Estimates for ideal, clean interfaces

Compound & Theory & Remark & Work of separation [J/m²] \\
\hline
NbRu(101)/Gd$_{2}$O$_{3}$(110) junction & surrogate r2SCAN+rVV10 & this method failed a lab check: work of separation & 2.25 \\
P63/mmc Re(10-10) on Fd-3m HfW2(110) & surrogate r2SCAN+rVV10 & - & 5.54 \\